Machine-learning estimates, not calculations

compound	symmetry	system	theory	remark	result
α-GaN	-	nearest-neighbor pair of Sr on the Ga site and a N atom occupying a Ga site	ML-predicted HSE06	shallow levels aren't counted	charge transition level (+2/+1) below the conduction band minimum 3.06 eV
monoclinic HfO2	-	Ta_Hf substitution next to an extra, interstitial Cu atom	ML-estimated HSE06	shallow levels aren't counted	E_C − ε(+1/0) 1.01 eV
Hf0.5Zr0.5O2 in hafnia's polar orthorhombic form, with Hf and Zr in alternate (001) planes	-	complex of Se at a site normally held by O and the V_O defect at nearest-neighbour separation	surrogate HSE06	shallow levels aren't counted	transition level below conduction band (+1/0) 1.51 eV
3C-SiC	F-43m	Ta-on-C substitution with interstitial H as its nearest neighbour	ML-estimated HSE06	shallow levels aren't counted	+2/0 transition level relative to the CBM (downward) 1.03 eV
diamond-cubic Ge	Fd-3m	Bi_Ge-Pt_Ge pair	ML-predicted HSE06	shallow levels aren't counted	E_C − ε(+1/0) 0.55 eV
α-Al2O3	-	Be_Al-Sn_Al pair	ML-predicted HSE06	shallow levels aren't counted	+2/+1 level below the conduction band minimum 7.63 eV
bixbyite In2O3	Ia-3	Mo-on-In substitution with Ag on the In sublattice as its nearest neighbour	ML-HSE06	shallow levels aren't counted	depth of the +2/+1 level below the CBM 2.14 eV
2H-WS2	P63/mmc	Hf occupying one W site and a single S vacancy on neighbouring sites	ML-predicted HSE06	shallow levels aren't counted	CBM-referenced depth of ε(-1/-2) 0.86 eV
β-Si3N4	P63/m	Zr on Si's site next to interstitial vanadium (V, which isn't a vacancy)	estimated HSE06	shallow levels aren't counted	(+/0) defect level below the bottom of the conduction band 2.6 eV
low quartz (SiO2)	-	Te_O-Zn_Si pair	ML-HSE06	shallow levels aren't counted	0/-1 level below the conduction band minimum 4.69 eV
zinc-blende GaP	F-43m	interstitial Cu beside a vacancy on the Ga site	ML-predicted HSE06	shallow levels aren't counted	+1/0 thermodynamic level below the CBM 2.22 eV
BN	F-43m	Ca-on-B substitution and Ni at an interstitial site side by side	ML-estimated HSE06	shallow levels aren't counted	0/-1 transition level relative to the CBM (downward) 1.68 eV